Surrogate-model predictions

| formula | case | functional | remark | +3/+1 level below the conduction band minimum [eV] |
|---|---|---|---|---|
| 4H-SiC | nearest-neighbor pair of a Cu interstitial and an O_C substitution | ML-estimated HSE06 | shallow levels aren't counted | 2.24 |